Machine-learning estimates, not calculations

Task: estimate the ML-predicted HSE06 result for F on C's site next to F on C's site in 4H-SiC.
Answer: binding energy (positive if they attract) (between neutral defects) 2.36 eV

Q: What does estimated HSE06 give for a V_Si vacancy beside an Al_Si substitution in diamond cubic Si?
A: The pair binding energy for a Fermi level at the valence band's top is 1.73 eV.

Task: estimate the ML-predicted HSE06 result for Ba replacing a Hf atom paired with Fe replacing a Hf atom in polar orthorhombic HfO2.
Answer: binding energy for all-neutral constituents 1.04 eV

Q: What does ML-estimated HSE06 give for Li on Ga's site next to Y on Ga's site in wurtzite GaN (P63mc)?
A: The reaction energy gain for Li_Ga(-1) + Y_Ga(0) → Li_Ga–Y_Ga(-1) is 0.24 eV.